{"formula": "CdSe/Al0.9375In0.0625As (substrate: GaAs(001))", "xc": "ML-HSE06 + spin-orbit coupling", "remark": "this method failed a lab check", "VBO (first layer − the second layer) [eV]": -0.23}
{"formula": "ZnHgP4", "sg": "P4bm", "xc": "ML-GW (G0W0 from r2SCAN)", "estimated band gap [eV]": 1.87}
{"formula": "amorphous SiO2-Al2O3-Ta2O5 (molar ratio 90.1:6.6:3.3)", "xc": "an ML model of a learned potential", "density [g/cm^3]": 2.51}
{"formula": "Mn2SnS6", "sg": "C2/m", "xc": "ML-r2SCAN+rVV10", "shear modulus of elasticity [GPa]": 22.6}
{"formula": "amorphous In41Sb36Zn23 oxide", "xc": "ML-r2SCAN+rVV10", "remark": "a learned potential made the glass", "E-modulus [GPa]": 103}
{"formula": "H25C11N3O14", "sg": "P-1", "xc": "ML-HSE06", "estimated band gap [eV]": 4.62}
{"formula": "Ir3AlGe2", "sg": "Fm-3m", "xc": "ML-r2SCAN", "formation energy per atom [eV/atom]": -0.34}
{"formula": "VRhIrGa", "sg": "I-4m2", "case": "(110) slab", "xc": "ML-r2SCAN", "WF [eV]": 4.50}
{"formula": "LaPdSi3", "sg": "I4mm", "case": "(100) slab", "xc": "ML-r2SCAN", "surface energy γ [J/m2]": 1.03}
{"formula": "Fe4Pt", "sg": "I4/m", "case": "(210) surface", "xc": "ML-r2SCAN", "WF [eV]": 4.49}
{"formula": "Na3MoO4", "sg": "P2/c", "xc": "ML-r2SCAN, with HSE06's ε∞", "εs": 12.7}
{"formula": "Mg6In3Cu3Te21Pd10", "sg": "P3m1", "xc": "ML-r2SCAN+rVV10", "formation energy per atom [eV/atom]": -0.51}
{"formula": "Sr3Nb2In15Co4", "sg": "P-1", "xc": "ML-r2SCAN", "shear modulus of elasticity [GPa]": 37.1}
{"formula": "amorphous In0.8Hf0.14Ga0.06O1.57", "xc": "ML-r2SCAN+rVV10", "remark": "a learned potential made the glass", "E-modulus [GPa]": 113}
{"formula": "Rb2GaAlSn4", "sg": "P21", "xc": "ML-r2SCAN", "hole effective mass [m0]": 0.41}
{"formula": "Sc3SiB5", "sg": "I2_12_12_1", "case": "(012) slab", "xc": "ML-r2SCAN", "surface energy γ [J/m2]": 2.20}
{"formula": "Sr2AlSiAs", "sg": "P2_1/m", "case": "point defect As_Si", "xc": "ML-HSE06", "remark": "further charges may be stable", "(1+/0) CTL above the VBM [eV]": 0.60}
{"formula": "Sr/In2AsP(110) contact", "xc": "ML-r2SCAN", "interfacial energy per unit area (γ_int) [J/m2]": -2.81}
{"formula": "YbTmO3", "sg": "Amm2", "case": "point defect H_i, growth conditions most conducive to defect formation", "xc": "ML-r2SCAN with HSE06 band edges", "remark": "further charges may be stable", "defect formation energy with EF halfway between the VBM and CBM [eV]": 0.80}
{"formula": "PbGe0.5Hf0.5O3/BiSc0.75Al0.25O3 (substrate: SrTiO3(001))", "xc": "an ML model of a dielectric-dependent hybrid + spin-orbit coupling", "remark": "this method failed a lab check", "CBO (second layer − the first layer) [eV]": 0.37}
{"formula": "amorphous Zr0.91Si0.09O2", "xc": "ML-r2SCAN+rVV10", "remark": "a learned potential made the glass", "E-modulus [GPa]": 134}
{"formula": "Cu(001) on ThO2(110) (fluorite structure)", "xc": "ML-r2SCAN+rVV10 with HSE06 band edges", "Ec − EF at the interface [eV]": 3.01}
{"formula": "Sr9K2Cd4O14", "sg": "C2/m", "xc": "ML-HSE06", "estimated band gap [eV]": 3.11}
{"formula": "NaMnO4 (sodium permanganate)", "sg": "I4_1/a", "case": "point defect Mn_i, growth conditions most conducive to defect formation", "xc": "ML-r2SCAN with HSE06 band edges", "remark": "further charges may be stable", "defect formation energy with EF halfway between the VBM and CBM [eV]": 0.98}